Estimated by a model fitted to DFT

m-O2Zr, pair made of substitutional Al on the Zr site and substitutional Ni on the Zr site
functional: surrogate HSE
association energy (neutral pair from neutral constituents, positive = bound): 0.94 eV